Estimates from a network trained on simulations for known or invented materials (not calculations).

ML-r2SCAN meta-GGA run on CaCu4S4 (I4/m) finished: real part of the dielectric function at 633 nm = 3.1
ML-r2SCAN+U run on Ni₃Mg₁₁CaBaO₁₇ (Cc), evaluated at temperature T = 300 K finished: frequency at 90% cumulative lattice thermal conductivity = 284 cm⁻¹